Q: What does ML-r2SCAN with HSE06 band edges give for the PdH–Si (001) interface, with segregated H (remark: this method failed a lab check)?
A: The barrier height ΦBn is 0.57 eV.

Q: What does ML-r2SCAN with HSE06 band edges give for VB2 on ZnSe(110) (remark: this method failed a lab check)?
A: The barrier height ΦBn is 0.81 eV.

Q: What does ML-r2SCAN with HSE06 band edges give for the ReB2–InP (110) interface (remark: this method failed a lab check)?
A: The barrier height ΦBn is 0.12 eV.

Task: estimate the ML-r2SCAN with HSE06 band edges result for the LaSe–Ga2AsSb (001) interface (remark: this method failed a lab check).
Answer: barrier height ΦBn 0.19 eV

Task: estimate the ML-r2SCAN with HSE06 band edges result for Pd3B on c-BN(001) (remark: this method failed a lab check).
Answer: barrier height ΦBn 3.09 eV

Q: What does ML-r2SCAN with HSE06 band edges give for Cr3Ga on CdZnTe2(001) (remark: this method failed a lab check)?
A: The barrier height ΦBn is 0.77 eV.

Q: What does ML-r2SCAN with HSE06 band edges give for the VB2–InAs (001) interface (remark: this method failed a lab check)?
A: The barrier height ΦBn is -0.46 eV.

Task: estimate the ML-r2SCAN with HSE06 band edges result for V2AlC on F-terminated diamond(001) (remark: this method failed a lab check).
Answer: barrier height ΦBn 1.32 eV

Task: estimate the ML-r2SCAN with HSE06 band edges result for the SrSi–β-Ga2O3 (-201) interface (remark: this method failed a lab check).
Answer: barrier height ΦBn -0.33 eV

Task: estimate the ML-r2SCAN with HSE06 band edges result for LaRh3 on ZnO(000-1) (remark: this method failed a lab check).
Answer: barrier height ΦBn -0.09 eV

Q: What does ML-r2SCAN with HSE06 band edges give for the Ti3Cu4–CdTe (001) interface (remark: this method failed a lab check)?
A: The barrier height ΦBn is 0.30 eV.

Task: estimate the ML-r2SCAN with HSE06 band edges result for IrSn on AlGaN2(10-10) (remark: this method failed a lab check).
Answer: barrier height ΦBn 2.21 eV